Rough figures, taken from calculations and perturbed at random

When Y substituting for Hf complexed with Ti substituting for Hf in zircon-type hafnium(IV) silicate is calculated with approximate hybrid DFT (HSE06), the (2-/3-) defect level above the top of the valence band is 6.43 eV.
We ran approximate hybrid DFT (HSE06) on a vacant Ga site complexed with Sn substituting for Ga in gallium mononitride and found that its (-/2-) defect level above the top of the valence band is 1.87 eV.
We ran approximate hybrid DFT (HSE06) on N on Te's site next to interstitial H in ZnTe [F-43m] and found that its E_bind (E_F at midgap, isolated defects minus complex) is 2.27 eV.
When a vacant Mo site complexed with a vacant Mo site in 2H-moly disulfide [P6_3/mmc] is calculated with approximate hybrid DFT (HSE06) (remark: v_Mo–v_Mo can rearrange into a lower defect), the E_bind (E_F at the VBM, isolated defects minus complex) is 2.42 eV.
When Ga on As's site next to N on As's site in zinc-blende GaAs [F-43m] is calculated with approximate hybrid DFT (HSE06), the E_bind (E_F at the VBM, isolated defects minus complex) is 0.59 eV.
When Cl on O's site next to F on O's site in alpha-Al2O3 [R-3c] is calculated with approximate hybrid DFT (HSE06), the (2+/0) defect level above the top of the valence band is 6.71 eV.
We ran approximate hybrid DFT (HSE06) on Y on La's site next to a vacancy of La in hexagonal La2O3 [P-3m1] (remark: the host may rearrange around Y_La–v_La(-1); the host may rearrange around v_La(-1)) and found that its E_bind (Y_La[0] + Va_La[-] -> (Y_La-Va_La)[-], isolated defects minus complex) is 0.55 eV.
We ran approximate hybrid DFT (HSE06) on Se on Si's site next to interstitial H in diamond cubic Si [Fd-3m] and found that its E_bind (neutral pair from neutral constituents, isolated defects minus complex) is 1.87 eV.
When Co_i migration in boron nitride [F-43m] (zinc-blende, charge state +1, unpaired electrons: 2) is calculated with approximate DFT (r2SCAN), the three-dimensional migration energy is 1.6 eV.
When diffusion of the Ge_Ga-Va_Ga complex in gallium(III) antimonide (charge state -2) is calculated with approximate hybrid DFT (HSE06), the three-dimensional migration energy is 1.77 eV.
When N on O's site next to Sc on Zr's site in monoclinic ZrO2 [P21/c] is calculated with approximate hybrid DFT (HSE06) (remark: the host may rearrange around N_O–Sc_Zr(+3)), the E_bind (N_O[4+] + Sc_Zr[-] -> (N_O-Sc_Zr)[3+], isolated defects minus complex) is 1.5 eV.
We ran approximate hybrid DFT (HSE06) on Cl substituting for O complexed with Be substituting for Ga in β-gallium sesquioxide [C2/m] and found that its E_bind (E_F at midgap, isolated defects minus complex) is 1.4 eV.
We ran approximate hybrid DFT (HSE06) on S on N's site next to S on N's site in wurtzite AlN [P63mc] and found that its E_bind (S_N[0] + S_N[+] -> (S_N-S_N)[+], isolated defects minus complex) is -0.06 eV.
When a vacant C site complexed with a vacant C site in 3C-carborundum is calculated with approximate hybrid DFT (HSE06), the E_bind (Va_C[0] + Va_C[+] -> (Va_C-Va_C)[+], isolated defects minus complex) is 1.4 eV.
We ran approximate hybrid DFT (HSE06) on Zr substituting for Hf complexed with La substituting for Hf in hafnium(IV) oxide [Pca2_1] and found that its E_bind (La_Hf[-] + Zr_Hf[0] -> (La_Hf-Zr_Hf)[-], isolated defects minus complex) is -0.01 eV.
When a vacancy of O next to a vacancy of O in rutile SnO2 [P42/mnm] is calculated with approximate hybrid DFT (HSE06) (remark: v_O–v_O(+4) may not be converged), the E_bind (E_F at the VBM, isolated defects minus complex) is -1.06 eV.